| Compound | Functional | Remark | n-type Schottky barrier height [eV] |
|---|---|---|---|
| scandium diboride/indium phosphide (100) interface | ML-r2SCAN with HSE06 band edges | this method failed a lab check | 0.24 |